{"compound": "crystalline Ir3Zr on amorphous HfO2 with 7 O/nm² between them", "method": "ML-r²SCAN", "remark": "a learned potential made the glass; this method failed a lab check", "metal gate effective work function [eV]": 5.09}
{"compound": "Ca5Si2N6", "space_group": "C2/m", "system": "Dy on Ca's site, in the growth that favours it most", "method": "ML-r²SCAN with HSE06 band edges", "remark": "further charges may be stable", "defect formation energy E^f for a mid-gap Fermi level [eV]": 0.17}
{"compound": "Y2BTaS7", "space_group": "P3", "method": "ML-r²SCAN", "optical dielectric constant": 7.14}
{"compound": "amorphous Al57Mg35Lu8 oxide", "method": "ML-r²SCAN", "remark": "a learned potential made the glass", "low-frequency dielectric constant": 9.4}
{"compound": "monolayer gallium telluride/tungsten(100) interface", "method": "ML-r²SCAN+rVV10", "rigid work of separation [J/m²]": 3.92}
{"compound": "TiO2", "space_group": "I4_1/amd", "system": "Cl dopant on an O site", "method": "ML-r²SCAN with HSE06 band edges", "remark": "further charges may be stable", "(+/0) CTL above the VBM [eV]": 3.69}
{"compound": "Rb2SrZn2O4", "space_group": "C2/m", "system": "(111) surface, from the bulk band edges", "method": "ML-r²SCAN", "valence band maximum below the vacuum level [eV]": 3.41}
{"compound": "BaMg5S6", "space_group": "C2/m", "system": "(111)-oriented surface", "method": "ML-r²SCAN", "E_surf [J/m²]": 0.41}
{"compound": "InGaAs2/amorphous Al0.5P0.5O1.45N0.36 interface", "method": "ML-r²SCAN with hybrid band edges", "remark": "a learned potential made the glass; this method failed a lab check", "conduction band offset (Al0.5P0.5O1.45N0.36 minus InGaAs2) [eV]": 4.20}
{"compound": "Ca23AgHf4O32", "space_group": "P2/m", "system": "(11-2)-oriented surface", "method": "ML-r²SCAN", "valence band maximum below the vacuum level [eV]": 4.00}
{"compound": "IrCr deposited on amorphous silica", "method": "ML-r²SCAN", "remark": "a learned potential made the glass", "unrelaxed work of adhesion [J/m²]": 1.13}
{"compound": "glassy Fe0.57La0.34Al0.09", "method": "ML-r²SCAN", "remark": "a learned potential made the glass", "gravimetric density [g/cc]": 6.47}
{"compound": "La2BiV3O12", "space_group": "C2/c", "system": "temperature: 300", "method": "ML-r²SCAN+rVV10", "average lattice thermal conductivity κL at 300 K without isotope scattering (Boltzmann transport equation, r2SCAN) [W/(m K)]": 1.60}
{"compound": "Ba3Sr5", "space_group": "Cmmm", "method": "ML-r²SCAN", "ωp [eV]": 1.73}
{"compound": "P6/mmm Li3N(10-10) on Cmc21 HfGeTe4(010)", "method": "ML-r²SCAN+rVV10", "remark": "this method failed a lab check", "work of separation [J/m²]": 0.53}
{"compound": "Zr4ScN5", "space_group": "I4/m", "method": "ML-r²SCAN", "bulk modulus B [GPa]": 255}
{"compound": "Zn2SiSn7Ru10", "space_group": "Immm", "method": "ML-r²SCAN", "formation enthalpy [eV atom⁻¹]": -0.14}
{"compound": "NbP2", "space_group": "I4/mmm", "system": "(105)-oriented surface", "method": "ML-GGA-PBEsol", "work function Φ [eV]": 4.85}
{"compound": "Mg2YInSe5", "space_group": "Cmc2_1", "system": "(100)-oriented surface", "method": "ML-r²SCAN+rVV10", "E_surf [J/m²]": 0.67}
{"compound": "Ni(111) on IrO2(101) (rutile structure)", "method": "ML-r²SCAN+rVV10", "remark": "this method failed a lab check", "work of separation [J/m²]": 3.03}
{"compound": "Ta0.66Zr0.34O2.33 glass", "method": "ML-r²SCAN with HSE06's shift", "remark": "a learned potential made the glass; this method failed a lab check", "estimated Eg (Tauc) [eV]": 4.73}
{"compound": "Ge/Al0.375Ga0.625As on Zn0.8125Cd0.1875Se(001)", "method": "ML-HSE06+SOC", "remark": "this method failed a lab check", "VBO (Ge − Al0.375Ga0.625As) [eV]": 0.80}
{"compound": "antifluorite Li2O", "system": "(111)-oriented surface", "method": "an ML model of the study of adsorption in HSE06 (starting from r²SCAN's structures)", "Ead of H using HSE06 [eV]": 1.33}
{"compound": "Mn2Fe3Co2Ni3", "space_group": "Cmmm", "method": "ML-r²SCAN", "formation enthalpy [eV atom⁻¹]": -0.13}